# Machine-learning estimates for materials that may not exist

Compound & Space group & Functional & Fermi-level DOS including spin-orbit effects [per eV per atom] \\
\hline
Sr$_{3}$La$_{3}$In$_{4}$Pd$_{18}$ & No. 71 & ML-DFT-r2SCAN & 0.327 \\
ordered In$_{0.5}$Al$_{2.5}$Ni & No. 139 & ML-DFT-r2SCAN & 0.327 \\
ScAgSn & No. 186 & ML-DFT-r2SCAN & 0.168 \\
La2AlSn2 & Immm & ML-DFT-r2SCAN & 0.512 \\